crystal  symmetry  system  theory  remark  defect's formation energy in mid-gap, under the growth that favours it [eV]
NaSmS2  R-3m  Cl on S's site  an ML model of the study of a defect (r²SCAN+rVV10, against HSE06's band edges)  further charges may be stable  -0.6